Estimates, from a fitted model

Columns: ML-estimated lattice thermal conductivity [W/(m K)]; ML-estimated formation enthalpy [eV/atom]
BaCuS: 2.0 -1.3
Al0.9Ga0.1As: 33 -0.57
Zr$_{4}$Yb$_{11}$S$_{22}$: 2.1 -2.1
TiBeO$_{3}$: 9 -3.2
Tb3SnP7: 2.5 -1.0
CuIn$_{0.53}$Al$_{0.47}$Te$_{2}$: 4.2 -0.40
ZnFeNi2Sb2 (F-43m): 3.0 -0.24
AgCdP: 1.1 -0.11
WP$_{3}$Pb$_{2}$O$_{11}$: 1.3 -2.2
HfPd0.75Au2.25: 2.4 -0.62
Na$_{2}$Te$_{2}$PAsCo$_{2}$: 1.9 -0.52
Zn$_{0.94}$Mn$_{0.06}$Te: 8 -0.58
InSe$_{2}$: 1.5 -0.47
MgCa$_{2}$Sb$_{2}$: 1.6 -1.0
Ta$_{0.81}$Co$_{0.4}$Ni$_{0.6}$Sb: 2.7 -0.33
IrSn$_{4}$Cu: 2.1 -0.22